Machine-learning estimates, not calculations

Task: estimate the estimated r²SCAN+rVV10 result for Fm-3m ErSb(100) on I-4 ZnAl2Te4(100) (remark: this method failed a lab check: work of separation).
Answer: interfacial work of separation 0.4 J/m2

Q: What does estimated r²SCAN+rVV10 give for ErMg (110) on NdPt₂ (100)?
A: The interfacial work of separation is 3.2 J/m2.

Q: What does estimated r²SCAN+rVV10 give for Im-3m Na(110) on P4/mbm Nb3Si2(100)?
A: The interfacial work of separation is 1.3 J/m2.

Q: What does estimated r²SCAN+rVV10 give for Pm-3m Cu3Au(100) on Fm-3m Cu(111)?
A: The interfacial work of separation is 3.6 J/m2.